Estimated by a model fitted to DFT

Q: What does estimated r2SCAN+rVV10 give for Cd(0001) on SiO2(100) (rutile structure) (remark: this method failed a lab check: a work of adhesion's change between two substrates)?
A: The W_sep is 0.35 J/m2.